# Surrogate-model predictions

- hexagonal In2PtSr3Zn3 in P-62m, No. 189: ML-r2SCAN minimum unscreened plasma frequency 3.19 eV